Source of all values: a machine-learned model estimating the named method's output, not calculations or measurements. Some random noise has been added.

System: aluminum at a site normally held by Ge sitting between the Mo$_{2}$B (relaxed from COD 1511240) film and the Ge (111) surface (remark: an idealized interface); functional: ML-predicted r²SCAN; segregation energy (negative when the best interface site is more stable than a site inside the semiconductor): -0.8 eV.
Note on one carbon atom in place of a host Si atom at the Si (110) face beneath a layer of Mo$_{3}$Ge (remark: an idealized interface): solute segregation energy (energy with the dopant at its preferred interface site less that with it in the semiconductor) with ML-predicted r²SCAN is about -0.8 eV.
For the bulk-to-interface segregation energy of the Hf_i defect located at the Ge (111)/Ni$_{2}$Si boundary (remark: an idealized interface), ML-predicted r²SCAN yields -3.1 eV.
If you need the segregation energy (final minus initial energy as the dopant leaves the semiconductor interior for the best interface site) for the NiSi$_{2}$/Ge (100) interface with aluminum occupying one Ge site (remark: an idealized interface), ML-predicted r²SCAN gives about -0.9 eV.
Within ML-predicted r²SCAN, the segregation energy (negative when the best interface site is more stable than a site inside the semiconductor) for the Ho$_{0.7}$Si$_{0.3}$O$_{1.41}$N$_{0.16}$/Ge (100) interface with a single ruthenium interstitial (remark: an idealized interface; a learned potential made the glass) comes to about -1.1 eV.
